Machine-learning estimates, not calculations

Formula  Symmetry  Case  Method  Result
ZrO2  P42/nmc  Co migration by the interstitial mechanism, tetragonal, charge 0  surrogate r²SCAN  migration barrier 1.44 eV
β-Ga2O3  C2/m  Ni on Ga's site next to interstitial vanadium (V, which isn't a vacancy)  ML-estimated HSE  binding energy (> 0 is attractive) for Fermi level at the host's own trapped hole's level -0.39 eV
GaN  -  Y–Al complex (Y$_{\mathrm{Ga}}$–Al$_{\mathrm{Ga}}$)  ML-HSE  binding energy (> 0 is attractive) for neutral pair from neutral constituents 0.03 eV
hexagonal La2O3  P-3m1  Si on La's site next to Te on O's site  ML-estimated HSE  binding energy (> 0 is attractive) for Si$_{\mathrm{La}}^{+1}$ + Te$_{\mathrm{O}}^{+4}$ -> (Si$_{\mathrm{La}}$–Te$_{\mathrm{O}}$)$^{+5}$ 1.44 eV
zinc-blende AlAs  F-43m  B on Al's site next to interstitial H  estimated HSE  binding energy (> 0 is attractive) for B$_{\mathrm{Al}}^{0}$ + H$_{\mathrm{i}}^{-1}$ -> (B$_{\mathrm{Al}}$–H$_{\mathrm{i}}$)$^{-1}$ 0.53 eV
low quartz (SiO$_2$)  -  S–F complex (S$_{\mathrm{O}}$–F$_{\mathrm{O}}$)  ML-HSE  binding energy (> 0 is attractive) for F$_{\mathrm{O}}^{-1}$ + S$_{\mathrm{O}}^{0}$ -> (F$_{\mathrm{O}}$–S$_{\mathrm{O}}$)$^{-1}$ 0.72 eV
CuAu-type InGaAs$_2$  -  O–Mn complex (O$_{\mathrm{As}}$–Mn$_{\mathrm{Ga}}$), ordered alloy structure  ML-predicted HSE  binding energy (> 0 is attractive) for Mn$_{\mathrm{Ga}}^{-1}$ + O$_{\mathrm{As}}^{+1}$ -> (Mn$_{\mathrm{Ga}}$–O$_{\mathrm{As}}$)$^{0}$ 0.78 eV
CaF$_2$  Fm$\bar{3}$m, no. 225  migration of the B$_{\mathrm{Ca}}$–V$_{\mathrm{Ca}}$ pair, fluorite-type, -1 charge state  ML-r²SCAN  migration barrier 1.63 eV